# Surrogate-model predictions for known or invented materials (not first-principles results)

[ML-r²SCAN] Lu8Mg3SrO16(100) slab in Pm, monoclinic: surface energy = 1.24 J/m^2
[ML-HSE06] ordered SnTe0.5Se0.5 in R-3m, rhombohedral: estimated E_g = 0.07 eV
[ML-r²SCAN] Zn2NiY3 in P4/mmm, tetragonal: estimated E_g = 0.00 eV
[ML-r²SCAN] amorphous Sb52La29Sc10Al9 oxide (remark: a learned potential made the glass): formation energy E_f = -2.59 eV atom⁻¹
[ML-HSE06] Se0.54Si0.25Te0.21 glass (remark: a learned potential made the glass): estimated energy gap excluding band tails = 2.26 eV
[ML-r²SCAN] copper, Zr in dilute solid solution: impurity solution energy relative to its pure element = 0.72 eV
[ML-r2SCAN with HSE06's shift] glassy Mg0.42Nb0.36As0.22 (remark: a learned potential made the glass; this method failed a lab check): estimated Tauc-plot optical bandgap = 2.41 eV
[an ML model of the study of a defect (r2SCAN, against HSE06's band edges)] WCaN2 in P63mc, hexagonal, hydrogen at an interstitial site (remark: further charges may be stable): defect formation energy (DFE) with E_F at the center of the band gap, under defect-favoring growth conditions = 2.28 eV
[ML-r²SCAN] WSi in contact with a-ZrO2 (remark: a learned potential made the glass): W_sep (unrelaxed) = 1.68 J/m^2
[ML-r²SCAN] MoRe3ZnZr5 in P4mm, tetragonal: electron-phonon resistivity at 300 K = 25.7 μΩ·cm
[ML-r²SCAN] Zn5Y2Ge in Cmcm, orthorhombic: incompressibility = 87 GPa
[ML-r²SCAN] crystalline TiN in contact with a-HfSiO4 (remark: a learned potential made the glass): W_sep (unrelaxed) = 1.07 J/m^2
[ML-r²SCAN] CdSnF6 in P-1: E_f = -2.63 eV atom⁻¹
[ML-r2SCAN+rVV10 with HSE06 band edges] copper tungsten sulfide in I-42m, tetragonal, substitutional vanadium on the copper site (remark: further charges may be stable): ε(+1/0) − E_v = 0.77 eV
[ML-r2SCAN+rVV10] Be7MgTe4Se4 in P2, monoclinic, temperature: 300: average lattice thermal conductivity κ_L at 300 K without isotope scattering (Boltzmann transport equation, r2SCAN) = 29.7 W m⁻¹ K⁻¹
[ML-r²SCAN] La5Hf3Al4Ag2Rh2 in Immm, (010) surface: surface energy = 1.07 J/m^2
[ML-r2SCAN+rVV10] NaLa2TaO6 in P21/c: hole effective mass m_p* = 5.3 m_0
[ML-r²SCAN] Al3YSb2O9 in I422, tetragonal: electronic part of the relative permittivity (ε_el) = 3.78
[ML-r2SCAN+rVV10] titanium strontium oxynitride glass (Ti0.52Sr0.48O1.163N0.238) (remark: a learned potential made the glass): ΔE_f = -3.02 eV atom⁻¹
[ML-r2SCAN+U] LaCu7O12 in Im-3: hole effective mass m_p* = 1.47 m_0
[ML-r²SCAN] Ta2YNa3O9 in R3, rhombohedral: E_f = -2.68 eV atom⁻¹
[ML-r²SCAN] Rh alloyed with In (T = 600 K): grain boundary segregation free energy = -0.53 eV
[ML-r2SCAN+rVV10 with HSE06 band edges] PaIr3 (100) [Pm-3m] contact on Al6Ge5 (11-20) [R-3c] (remark: this method failed a lab check): n-type SBH = 0.74 eV
[ML-r²SCAN] Co2ZrSc(111) slab in Fm-3m, cubic: surface energy = 2.19 J/m^2